Machine-learning estimates, not calculations

## alpha-Al2O3, Fe_Al-Ga_Al pair
ML-estimated HSE06 results
binding energy for all-neutral constituents: 0 eV

## zircon (ZrSiO4), V_Zr defect as a nearest neighbour of Re at a site normally held by Zr
ML-estimated HSE06 results
remark: shallow levels aren't counted
transition level below conduction band (+2/+1): 5.82 eV

## litharge-type SnO, K_Sn-Te_O complex
ML-HSE06 results
remark: shallow levels aren't counted
ε(0/-1) above the valence band maximum: 0.37 eV

## wurtzite GaN, Hf_Ga substitution paired with a tantalum atom occupying a gallium site
ML-HSE06 results
energy released by the reaction Hf_Ga(+1) + Ta_Ga(0) → Hf_Ga–Ta_Ga(+1): 0.39 eV